Formula, Space group, Case, Theory, Remark, Result
melt-quenched amorphous Si0.71La0.29O1.13N0.48, -, -, an ML model of a learned potential, -, density 3.91 g/cm³
Be2 Te3 Zn1, No. 44, -, ML-r²SCAN+rVV10, -, mean electron mass 0.38 m_e
Bi2Se3 monolayer/Cu(110) interface, -, -, ML-r²SCAN+rVV10, -, unrelaxed work of separation 1.64 J/m²
Ag4 K2 Mo9 S12, No. 6, C interstitial, "an ML model of the study of a defect (r²SCAN, against HSE06's band edges)", further charges may be stable, "defect's formation energy in mid-gap, under the growth that favours it 2.90 eV"
CdO(100) (Fm-3m) with a Co(100) (Fm-3m) overlayer, -, -, ML-r²SCAN+rVV10, this method failed a lab check, work of separation 1.77 J/m²
Al2SnO4, Ama2, interstitial Zn, "an ML model of the study of a defect (r²SCAN, against HSE06's band edges)", further charges may be stable, "defect's formation energy in mid-gap, under the growth that favours it 2.29 eV"
Cs1 Ge4 Sn16 Te16, No. 123, -, ML-PBEsol, -, shear modulus 20.9 GPa
Ag(100) (Fm-3m)/AgLaOS(001) (P4/nmm), -, -, ML-r²SCAN+rVV10 with HSE06 band edges, this method failed a lab check, electron barrier 1.61 eV
NbIr(101) (P4/mmm)/Si(111) (Fd-3m), -, -, ML-r²SCAN+rVV10 with HSE06 band edges, this method failed a lab check, electron barrier 0.53 eV
Ba2 Eu1 Nb1 O6, No. 12, -, ML-r²SCANh, -, electronic permittivity 4.34
junction between La0.5Bi0.5ScO3 and K0.5Ag0.5TaO3 on a (001) SrTiO3 substrate, -, -, an ML model of a dielectric-dependent hybrid with spin–orbit coupling, this method failed a lab check, electron barrier from the first layer into the second -0.98 eV
Cd3 Hg2 P20, No. 1, -, ML-r²SCAN+rVV10, without LO-TO splitting, top optical phonon 487 cm-1
CoSe, Fm-3m, (100) surface, ML-r2SCAN, -, work function 4.80 eV
SiO2(101) (I-42d) with a TaN(10-10) (P-6m2) overlayer, -, -, ML-r²SCAN+rVV10, this method failed a lab check, work of separation 1.82 J/m²
interface between Rh(111) and Hf-terminated SrHfO3(010), -, -, ML-r²SCAN+rVV10 with HSE06 band edges, -, electron barrier 2.93 eV
Al4 B2 Fe5 Hf6 Mo4, No. 160, (11-23) face, ML-r2SCAN, -, work function 4.02 eV
VIrSn, F-43m, -, ML-r2SCAN, -, energy of formation -0.40 eV/atom
Si0.8125Ge0.1875/Si0.125Ge0.84375Sn0.03125 on InP(001), -, -, ML-HSE06 with spin–orbit coupling, this method failed a lab check, electron barrier from the first layer into the second 0.39 eV
Er10 Mn2 N7, No. 164, -, ML-PBEsol, -, shear modulus 69 GPa
Tl(10-11) (P63/mmc)/SrSe(100) (Fm-3m), -, -, ML-r²SCAN+rVV10 with HSE06 band edges, this method failed a lab check, electron barrier 1.03 eV
melt-quenched amorphous Al2O3/B2O3-doped SiO2 (6.6 mol% Al2O3 and 2.7 mol% B2O3), -, -, ML-r²SCAN+rVV10, a learned potential made the glass, Young's modulus 68 GPa
N3 Ra5, No. 166, (01-12) face, ML-r²SCAN+rVV10, -, work function 2.24 eV
Ba1 Cd1 Mg6 O8, No. 123, -, ML-r2SCAN, -, shear modulus 81 GPa
interface between K(110) and B-terminated MgB2(0001), -, -, ML-r²SCAN+rVV10, this method failed a lab check, work of separation 1.84 J/m²